Every entry in this file is a machine-learned estimate of what the listed functional would return, not a calculated or measured result. Some random noise has been added.

Q: What is the estimated HSE06 binding energy of the complex for neutral pair from neutral constituents (positive means attraction) for the Pd–Cr complex (Pd_Zn–Crᵢ) in B4 ZnO? A: about 4.36 eV.
Based on estimated r2SCAN, the relaxed work of separation (cost per unit area of detaching the film, with the impurity on the more favourable face) for the Al3Sc(111)/TiSi(001) (FeB structure) interface with Cl impurities at 5.7e14 cm⁻² (remark: not checked against measurements) is estimated at 0.51 J m⁻².
Note that the estimated HSE06 pairing energy (neutral defects, > 0 is attractive) for Au on Si's site next to interstitial O in α-quartz SiO2 (P3221) is about 2.3 eV.
If you need the minimum segregation energy (interface minus semiconductor interior, at the most favourable site) for Se at a site normally held by Ge in the interfacial region of AuCu/Ge(100) (remark: an idealized interface), estimated r2SCAN gives about -1.99 eV.
Going by estimated HSE06, the Eb for neutral defects (positive = bound) for Te incorporated on the As sublattice complexed with Zn incorporated on the B sublattice in zinc-blende boron monoarsenide should be 2.1 eV.
The value we adopt for the estimated HSE06 complex binding energy (neutral defects, > 0 is attractive) of the S(Ge)-Na(Ge) associate in α-Ge is 2.83 eV.
Here the interstitial-to-cluster binding energy for diamond cubic silicon containing N at an interstitial site attached to the vacancy-centred In4V cluster (remark: all defects neutral) is given by estimated HSE06 as about 2.0 eV.
Note on the (Ta_{i}–N_{i}) defect complex in wurtzite zinc oxide: binding energy of the complex for neutral defects (energy released on pairing) with estimated HSE06 is 4.7 eV.
Going by estimated HSE06, the binding energy of the complex for neutral pair from neutral constituents (energy released on pairing) for a silver–iron defect pair (Agᵢ–Feᵢ) in α-Ge should be about 1.0 eV.
With the estimated HSE06 functional, the binding energy of the complex for neutral defects (> 0 is attractive) for the Mg$_\text{Zn}$–N$_\text{i}$ pair in zincblende ZnS (F$\bar{4}$3m) works out to about 1.21 eV.
The estimated r2SCAN+rVV10 result for the work of adhesion (energy per area to part the interface into relaxed surfaces, leaving the impurity where the energy is lower) of the Rh(001)/PdCoO2(01-12) (delafossite structure) junction incorporating a sheet density of 2.3e14 Mg atoms per cm² (remark: this method has passed no lab check, and failed one on pairs that react) is 2.7 J m⁻².
Modelling a substitutional Zn atom placed at the Ru-on-Si(110) interface (remark: an idealized interface) with estimated r2SCAN, one finds that the segregation energy is -2.0 eV.
Method: estimated HSE06; property: E_bind (neutral pair from neutral constituents, energy released on pairing); structure: the Co interstitial adjacent to the Mn interstitial in diamond-cubic germanium (Fd-3m); value: about 1.3 eV.
